* Fm-3m Cs2TeCl6(110) on Fm-3m Rb2PbCl6(110): ML-r²SCAN+rVV10 with HSE06 band edges VBO (Cs2TeCl6 − Rb2PbCl6) 1.17 eV
* CeO2(110)/BeS(110) junction: ML-r²SCAN+rVV10 with HSE06 band edges VBO (CeO2 − BeS) -1.65 eV
* ZnO(10-10)/4H SiC(0001)B junction, lattice match 2: ML-r²SCAN+rVV10 with HSE06 band edges VBO (ZnO − SiC) -1.59 eV
* Cmc21 Ag2GeS3(100) on R-3c AlF3(01-12): ML-r²SCAN+rVV10 with HSE06 band edges VBO (Ag2GeS3 − AlF3) 6.63 eV
* RbTbS2(10-14)/MgO(100) junction: ML-r²SCAN+rVV10 with HSE06 band edges (remark: 4f levels left out) VBO (RbTbS2 − MgO) 1.36 eV
* KMgF3(100)/YCrO3(110) junction: ML-r²SCAN+rVV10 with HSE06 band edges VBO (KMgF3 − YCrO3) -4.09 eV
* Ba2ZnBi2(010)/In2Ge2O7(010) junction: ML-r²SCAN+rVV10 with HSE06 band edges VBO (Ba2ZnBi2 − In2Ge2O7) 4.11 eV
* Al2TiO5(010)/BAs(110) junction: ML-r²SCAN+rVV10 with HSE06 band edges VBO (Al2TiO5 − BAs) -3.73 eV
* cubic GeTe(110)/ZnSe(110) junction: ML-r²SCAN+rVV10 with HSE06 band edges VBO (GeTe − ZnSe) 1.38 eV
* P63/mmc MoTe2(0001) on P63mc AlN(10-10): ML-r²SCAN+rVV10 with HSE06 band edges VBO (MoTe2 − AlN) 1.50 eV
* SrMg2N2(10-11)/hexagonal GaN(10-10) junction: ML-r²SCAN+rVV10 with HSE06 band edges VBO (SrMg2N2 − GaN) 0.79 eV
* MgS(100)/NaLuS2(10-14) junction: ML-r²SCAN+rVV10 with HSE06 band edges VBO (MgS − NaLuS2) -0.20 eV
* MgGeAs2(001)/OsSb2(101) junction: ML-r²SCAN+rVV10 with HSE06 band edges VBO (MgGeAs2 − OsSb2) -0.17 eV
* P-3m1 SnS2(0001) on R-3m Ba3V2O8(0001): ML-r²SCAN+rVV10 with HSE06 band edges VBO (SnS2 − Ba3V2O8) -1.19 eV
* MgI2(01-11)/AgAlTe2(103) junction: ML-r²SCAN+rVV10 with HSE06 band edges VBO (MgI2 − AgAlTe2) -1.30 eV
* trigonal GeO2(10-10)/BaSnO3(100) junction, lattice match 3: ML-r²SCAN+rVV10 with HSE06 band edges VBO (GeO2 − BaSnO3) -1.15 eV
* CaCl2(110)/PtGeSe(010) junction: ML-r²SCAN+rVV10 with HSE06 band edges VBO (CaCl2 − PtGeSe) -2.71 eV
* P42/mnm TiO2(110) on I-42d CdGeAs2(100): ML-r²SCAN+rVV10 with HSE06 band edges VBO (TiO2 − CdGeAs2) -2.79 eV
* CaO(100)/FeBO3(0001) junction: ML-r²SCAN+rVV10 with HSE06 band edges VBO (CaO − FeBO3) 1.80 eV
* NaLuS2(10-14)/Y2Ti2O7(110) junction: ML-r²SCAN+rVV10 with HSE06 band edges VBO (NaLuS2 − Y2Ti2O7) 2.10 eV
* Pnma YAlO3(100) on P31c Si3N4(10-10): ML-r²SCAN+rVV10 with HSE06 band edges VBO (YAlO3 − Si3N4) -2.44 eV
* CuBS2(110)/InTaO4(010) junction: ML-r²SCAN+rVV10 with HSE06 band edges VBO (CuBS2 − InTaO4) 2.42 eV
* OsP2(101)/BaTiSi3O9(11-20) junction: ML-r²SCAN+rVV10 with HSE06 band edges VBO (OsP2 − BaTiSi3O9) 3.31 eV
* BP(110)/trigonal SiO2(01-11) junction: ML-r²SCAN+rVV10 with HSE06 band edges VBO (BP − SiO2) 3.39 eV
* rhombohedral Al2O3(01-12)/Si(111) junction: ML-r²SCAN+rVV10 with HSE06 band edges VBO (Al2O3 − Si) -4.72 eV
* MgV2O6(201)/Ag2SO4(001) junction: ML-r²SCAN+rVV10 with HSE06 band edges VBO (MgV2O6 − Ag2SO4) -1.78 eV
* DyNiSb(110)/MgSb2O6(001) junction: ML-r²SCAN+rVV10 with HSE06 band edges (remark: 4f levels left out) VBO (DyNiSb − MgSb2O6) 2.95 eV
* rhombohedral GeTe(11-20)/hexagonal CdSe(10-10) junction: ML-r²SCAN+rVV10 with HSE06 band edges VBO (GeTe − CdSe) 1.27 eV
* I4/mmm K2MgH4(001) on I4/mmm Bi2O2Se(112): ML-r²SCAN+rVV10 with HSE06 band edges VBO (K2MgH4 − Bi2O2Se) -0.69 eV
* LiRhO2(10-14)/MgF2(110) junction: ML-r²SCAN+rVV10 with HSE06 band edges VBO (LiRhO2 − MgF2) 5.03 eV
* RbAlF4(001)/cubic HfO2(110) junction: ML-r²SCAN+rVV10 with HSE06 band edges VBO (RbAlF4 − HfO2) -2.25 eV
* monoclinic Ga2O3(100)/RuP2(101) junction: ML-r²SCAN+rVV10 with HSE06 band edges VBO (Ga2O3 − RuP2) -3.04 eV